ML estimates for possibly hypothetical materials (not calculations).

| compound | space group | case | functional | result |
|---|---|---|---|---|
| trigonal Li$_{2}$Sb$_{2}$Mo$_{3}$Ir$_{2}$Se$_{6}$ | P3 | temperature: 300 | ML-r2SCAN+rVV10 | mean lattice thermal conductivity with one isotope of each element at 300 K by the Boltzmann equation in r2SCAN 5.5 W/(m K) |
| tetragonal Hf$_{20}$Zn$_{16}$IrC$_{3}$ | P4/mmm | - | ML-r2SCAN | plasma frequency 2.03 eV |